Estimates, from a fitted model

For each compound: ML-estimated direct gap [electronvolts]; ML-estimated electronic dielectric constant; ML-estimated formation enthalpy [eV/atom]; ML-estimated average atomic volume [Å³/atom]; ML-estimated band gap [eV]
Sb0.5Hf0.3N0.5O1.7: 4.20, 3.71, -1.77, 14.1, 3.4
Li2BiCl5: 4.30, 3.60, -1.50, 24, 3.3
GeS0.03Se0.97: 1.20, 13.9, -0.28, 23, 1.2
Ga0.99Al0.01CuSe2 (I-42d): 1.47, 7.7, -0.58, 22, 1.7
Ga6Mg3LiRbSe13: 2.77, 5.3, -1.06, 25, 2.6
Al1.02B1.96Ga1.02P3.76As0.24: 1.99, 8.8, -0.45, 16.0, 2.0
Cs2AgBiBr2.79I3.21: 2.20, 5.2, -1.10, 40, 2.1
TbCaO3: 4.93, 4.00, -3.44, 13.8, 4.8
Pd3CdAl2Se10: 1.42, 9.6, -0.55, 23, 1.2
CoIn3O6: 2.63, 4.40, -1.77, 11.9, 2.2
CuHoCaSe3: 2.24, 6.7, -1.69, 23, 2.0
BrLaS: 3.76, 4.96, -2.46, 28, 3.7
Ce2N2Se (P-3m1, no. 164): 1.55, 9.8, -1.94, 18.6, 1.7
GeRuTe: 1.01, 19.1, -0.30, 19.2, 0.60
La0.5Bi1.5S3: 1.38, 11.8, -0.82, 25, 0.9
HTe2: 1.18, 12.6, 0.06, 24, 1.0
IrGe3P3: 1.61, 16.0, -0.44, 17.4, 1.3
Sc6TeSe12: 1.41, 9.6, -1.49, 24, 1.0
ordered SrS0.25Se0.75: 4.12, 4.60, -2.37, 29, 3.8
IrS: 1.11, 13.5, -0.36, 15.4, 0.8
BaCsSbS4: 3.00, 4.46, -1.24, 32, 2.7
WYN3 (R3c, no. 161): 2.29, 8.6, -1.08, 12.9, 1.7
Li0.2K0.8Ni0.4Al0.1Co0.5O2: 1.94, 4.08, -1.67, 13.6, 1.2
Sn4OS3: 1.41, 11.3, -0.72, 23, 1.2
MgSO3.4Se0.6: 6.05, 2.87, -1.93, 13.5, 5.4
La2CdS6Pt: 1.86, 7.9, -1.51, 22, 1.4
Ba2B3F7: 7.75, 2.29, -3.30, 14.7, 6.7
SrS0.66Se0.34: 4.32, 4.45, -2.43, 28, 4.0
Ba6SiBi3Sb3O20: 3.63, 4.58, -2.37, 15.4, 2.8
Ta2PdSe2S4: 0.67, 15.4, -0.88, 20, 0.76
HfSbIr: 1.90, 13.1, -1.02, 20, 1.8
As0.32P0.68: 1.18, 11.7, -0.04, 20, 0.19